Formula; Symmetry; Functional; Plasma frequency [eV]
trigonal Al4GaZn7; P-3m1, trigonal; ML-r2SCAN; 9.51